MgIn2Ge3Te2 (C2), (201) surface, from the bulk band edges by ML-hybrid DFT (HSE06) -> valence band maximum below the vacuum level 5.02 eV
FeCaBaF<sub>7</sub> (021) surface (No. 13), from the bulk band edges by ML-r2SCAN+U -> valence band maximum below the vacuum level 8.22 eV
Ir<sub>3</sub>Mg in contact with a-HfSiO<sub>4</sub> by ML-DFT (r2SCAN) (remark: a learned potential made the glass; this method failed a lab check) -> effective work function (EWF) 4.13 eV
P63/mmc VP(10-10) on P-4m2 Ga2AsP(100) [zincblende (110)] by ML-r2SCAN+rVV10 with HSE06 band edges (remark: this method failed a lab check) -> Schottky barrier to the conduction band 1.03 eV
Ga<sub>2</sub>InTe<sub>3</sub> (No. 12), chromium replacing tellurium by ML-hybrid DFT (HSE06) (remark: further charges may be stable) -> (-/0) CTL above the VBM 0.59 eV
BeRuGe (No. 25) by ML-DFT (r2SCAN) -> modulus of rigidity 133 GPa
La3Pd3Ge (Imm2) by ML-DFT (r2SCAN) -> plasma frequency 2.42 eV
Al<sub>2</sub>Mn<sub>3</sub>Ge (No. 65) by ML-DFT (r2SCAN) -> ΔH<sub>f</sub> -0.24 eV atom⁻¹
ZnGeO<sub>3</sub> (No. 161), chlorine replacing oxygen by ML-r2SCAN with HSE06 band edges (remark: further charges may be stable) -> (-/0) CTL above the VBM 3.93 eV
P-6m2 MoP(10-11) on I4/mcm Mo5Si3(110) by ML-r2SCAN+rVV10 (remark: this method failed a lab check) -> work of separation (WoS) 4.36 J/m2
SrHf0.75Ti0.25O3/PbZr0.5Ti0.5O3 on SrTiO3(001) by an ML model of a dielectric-dependent hybrid+SOC (remark: this method failed a lab check) -> band offset VBM(SrHf<sub>0.75</sub>Ti<sub>0.25</sub>O<sub>3</sub>) − VBM(PbZr<sub>0.5</sub>Ti<sub>0.5</sub>O<sub>3</sub>) -1.29 eV
Ta3In7Sn2Hg6O26 (C2), In on Hg's site by ML-DD-RSH-CAM (remark: further charges may be stable) -> (0/+) CTL above the VBM 2.29 eV
amorphous silicon yttrium calcium oxide (Si<sub>0.54</sub>Y<sub>0.32</sub>Ca<sub>0.14</sub>O<sub>1.7</sub>) by ML-r2SCAN+rVV10 (remark: a learned potential made the glass) -> E<sub>form</sub> -3.34 eV atom⁻¹
Rh<sub>5</sub>LaCaAs<sub>2</sub> (No. 123) by ML-DFT (r2SCAN) -> ΔH<sub>f</sub> -0.73 eV atom⁻¹
Ga<sub>2</sub>Fe<sub>5</sub>Si (104) surface (No. 139) by an ML model of the study of adsorption in HSE06+D4 (starting from r2SCAN's structures) -> HSE06-D4 E<sub>ad</sub> of F -0.95 eV
Zn<sub>0.3125</sub>Cd<sub>0.6875</sub>Se/Ge<sub>0.9375</sub>Sn<sub>0.0625</sub> interface (substrate: Si<sub>0.75</sub>Ge<sub>0.25</sub>(001)) by ML-HSE06+SOC (remark: this method failed a lab check) -> band offset CBM(Ge<sub>0.9375</sub>Sn<sub>0.0625</sub>) − CBM(Zn<sub>0.3125</sub>Cd<sub>0.6875</sub>Se) 0.39 eV